Estimated by a model fitted to DFT

[ML-HSE06 hybrid DFT] 4H-SiC (space group P63mc, hexagonal), substitutional vanadium on the Si site adjacent to substitutional Pt on the Si site: complex binding energy for (Pt_{Si}–vanadium_{Si}) (q = -1) formed from Pt_{Si} (q = -1) + vanadium_{Si} (q = 0) (positive means attraction) = 0.53 eV